ML-r2SCAN predicts that an isolated Y solute atom in A15 W has a solution enthalpy referenced to the pure solute element of 2.91 eV. ML-r2SCAN gives La2Ni3 on CdSe(0001) an areal energy density of the interface of -2.10 J m⁻². ML-r2SCAN gives Ni5B4Ir3Pd31 in Fmm2 a shear modulus of 57 GPa. ML-r2SCAN predicts that an isolated Ni solute atom in Zr in P6_3/mmc has a solution enthalpy referenced to the pure solute element of 0.60 eV.